These calculated values have been blurred a little, so none is exact

compound & space group & system & method & remark & result \\
\hline
HfZrO4 & Pc & Al atom occupying a Zr site paired with Ga substituting for Hf, an ordered alloy & approximate HSE06 & some electrons of Al_Zr–Ga_Hf(-4) may be the host's own; the host may rearrange around Al_Zr–Ga_Hf(-4) & ε(-2/-4) referenced to the valence band edge 5.62 eV \\
monoclinic HfO2 & - & Sn on Hf's site next to Sr on Hf's site & approximate HSE06 & some electrons of Sn_Hf–Sr_Hf(-4) may be the host's own & thermodynamic charge transition level (-2/-4) from the valence band 4.79 eV \\
4H-SiC & - & C on Si's site next to N on C's site & approximate HSE06 & - & +1/0 level, VBM-referenced 1.53 eV \\
wurtzite GaN & - & Ca at a site normally held by Ga immediately neighbouring the Mn_Ga substitutional defect & approximate HSE06 & - & position of the 0/-1 level above the VBM 1.64 eV \\
wurtzite AlN & - & C occupying one N site paired with Ca at a site normally held by Al at nearest-neighbour distance & approximate HSE06 & C_N–Ca_Al(+4) may not be converged & energy of the +4/0 transition above the valence band top 0.7 eV \\
c-Si & - & Bi_Si substitutional defect adjacent to substitutional C on the Si site & approximate HSE06 & - & location of ε(+1/0) above the valence band edge 0.77 eV \\
HfSiO4 & I41/amd & Ti substituting for Hf & approximate HSE06 & - & ε(+1/0) above the valence band maximum 0.25 eV \\
α-Al2O3 & - & C atom occupying an Al site next to a Mg atom occupying an Al site & approximate HSE06 & - & transition level above valence band (+1/0) 0.86 eV \\